The following values are all machine-learning estimates of the named functional's results, rather than calculations or measurements. Some random noise has been added.

The entry for the Nb-on-Ge substitution and Cu on a host lattice site in adjacent positions in the germanium lattice records the ML-estimated HSE06 binding energy (cost of moving the two defects far apart, all species neutral) as about 1.16 eV.
The ML-estimated r2SCAN relaxed film-substrate work of separation for an interface holding Si impurities at 6.0e14 cm⁻² between La(111) and MnP-type PdSi(011) (remark: not checked against measurements) is 1.69 J/m2.
The ML-estimated r2SCAN prediction for the interfacial segregation energy (energy at the preferred interface site, taking the semiconductor interior as zero) of substitutional Ge on the Si site located at the Si(001)/amorphous Y2O3 boundary (remark: an idealized interface; a learned potential made the glass) is -0.15 eV.
The value we adopt for the ML-estimated HSE06 defect binding energy (pair and separate parts all uncharged, positive means bound) of substitutional Ca on the Ge site and substitutional vanadium on neighbouring sites in Ge (Fd-3m) is about 2.6 eV.
Method: ML-estimated HSE06; property: pair dissociation energy (energy needed to split the neutral pair into isolated neutral defects); structure: wurtzite ZnO with the B_Zn substitutional defect sitting right next to substitutional Y on the Zn site; value: 0.9 eV.
Method: ML-estimated r2SCAN; property: interfacial dopant segregation energy; structure: substitutional Ga at the interface that Si(110) forms with VGe2 (remark: an idealized interface); value: -1.1 eV.
Density functional theory with ML-estimated HSE06 puts the association energy (energy released on pairing, with all species neutral) for Ru occupying one Ge site in the first coordination shell of F on a host lattice site in germanium at 1.5 eV.
Going by ML-estimated r2SCAN+rVV10, the relaxed separation work for W(110)/RhSi(001) (FeSi structure) with 0.42 ML of Al between film and substrate (remark: this method has passed no lab check, and failed one on pairs that react) should be 3.48 J/m2.
For the relaxed film-substrate work of separation of the Ag(111)/rutile-type OsO2(101) interface after the addition of 8.2e14 N atoms per square centimetre (remark: this method has passed no lab check, and failed one on pairs that react), ML-estimated r2SCAN+rVV10 yields 0.5 J/m2.
For the bulk-to-interface segregation energy of a single Fe interstitial at the plane of contact between CrGe and Si(111) (remark: an idealized interface), ML-estimated r2SCAN yields -2.2 eV.
